Surrogate-model predictions

Compound  Theory  Remark  Ideal work of separation [J m-2]
Pm-3n V3Ge(100) on P4/mcc TaTe4(100)  surrogate r2SCAN+rVV10  -  2.46
P6322 Ni3N(10-11) on Pnma PtSi(011)  surrogate r2SCAN+rVV10  -  3.88
orthorhombic SrBi2Ta2O9(100)/kesterite Cu2ZnSnS4(100)  surrogate r2SCAN+rVV10  -  0.92
cubic Co2MnGa(100)/tetragonal CaHI(001)  surrogate r2SCAN+rVV10  this method failed a lab check: work of separation  0.61
Fm-3m Co2FeAl(100) on P4/nmm CaHCl(001)  surrogate r2SCAN+rVV10  this method failed a lab check: work of separation  0.62
α-V3S(100)/TiO2(100) [P42/mnm]  surrogate r2SCAN+rVV10  this method failed a lab check: work of separation  2.14
orthorhombic Pd2B(010)/fcc Rh(110)  surrogate r2SCAN+rVV10  -  4.24
monoclinic Ni3Sn4(001)/tetragonal AgGaS2(101)  surrogate r2SCAN+rVV10  this method failed a lab check: work of separation  1.08
P63/mmc Dy(0001) on Fm-3m ZrO2(110)  surrogate r2SCAN+rVV10  this method failed a lab check: work of separation  2.13
monoclinic ZnV2O6(201)/rhombohedral BaGeF6(01-12)  surrogate r2SCAN+rVV10  -  0.66
hexagonal MoN(10-10)/orthorhombic PbZrO3(001)  surrogate r2SCAN+rVV10  this method failed a lab check: work of separation  1.99
Pm-3m FeCo(110) on Fm-3m Pt(111)  surrogate r2SCAN+rVV10  -  4.66
fcc Co(100)/hexagonal TaB2(10-12)  surrogate r2SCAN+rVV10  -  3.9
cubic NbRuSb(110)/cubic CdSe(110)  surrogate r2SCAN+rVV10  -  1.66
antiperovskite Ti3AlN(100)/γ-Li3PO4(101)  surrogate r2SCAN+rVV10  this method failed a lab check: work of separation  0.86
fcc Cu(100)/β-Ta2N(10-10)  surrogate r2SCAN+rVV10  -  3.52